crystal & space group & theory & hole mass [m0] \\
\hline
KRb₄B₃F₁₄ & #66 & ML-r²SCAN & 31 \\
Ti$_4$Mo$_2$PbW$_3$O$_{18}$ & No. 35 & ML-r2SCAN+U & 4 \\
RbLiHgSe$_2$ & No. 14 & ML-r²SCAN & 1.3 \\
Sn6H4N2O5 & P212121 & ML-r2SCAN+rVV10 & 1.9 \\
Mg$_6$Bi$_3$As & No. 206 & ML-r²SCAN & 0.7 \\
Na$_4$CaN$_2$ & No. 141 & ML-r²SCAN & 5 \\
Cr$_2$Ti$_2$N$_5$ & No. 12 & ML-r²SCAN & 1.3 \\
KNO & Imm2 & ML-r²SCAN & 4 \\
Cs$_2$S$_2$ & No. 189 & ML-r2SCAN+rVV10 & 2.7 \\
MgFe$_4$V$_2$O$_{12}$ & No. 8 & ML-r2SCAN+U & 4 \\
Cs4Li2Lu3Br2Cl13 & P312 & ML-r2SCAN+rVV10 & 6 \\
SrMgF$_5$ & No. 14 & ML-r2SCAN+U & 13 \\